Estimates for ideal, clean interfaces

| Compound | Method | Remark | W$_{sep}$ [J/m2] |
|---|---|---|---|
| R-3m PtCoO2(11-20) on R-3m PdCoO2(0001) | ML-estimated r²SCAN+rVV10 | - | 3.3 |
| cubic HoTl(100) on a rhombohedral barium hexafluorotitanate (10-10) substrate | ML-estimated r²SCAN+rVV10 | this method failed a lab check: work of separation | 1.8 |
| α-Pt$_2$Si(112) on a fcc platinum(100) substrate | ML-estimated r²SCAN+rVV10 | - | 3.8 |
| cubic tin telluride (100) on a trirutile zinc antimonate (100) substrate | ML-estimated r²SCAN+rVV10 | - | 0.9 |
| Pm-3m YZn(110) on Pm-3m TmIn3(100) | ML-estimated r²SCAN+rVV10 | - | 2.1 |
| cubic TiRu(110) on a tetragonal copper aluminum diselenide (101) substrate | ML-estimated r²SCAN+rVV10 | this method failed a lab check: work of separation | 2 |
| L12 ScRh$_3$(110) on a cubic potassium zinc fluoride (100) substrate | ML-estimated r²SCAN+rVV10 | this method failed a lab check: work of separation | 1.8 |
| yttrium(0001)/cobalt disilicide (111) stack | ML-estimated r²SCAN+rVV10 | this method has passed no lab check, and failed one on pairs that react | 3.9 |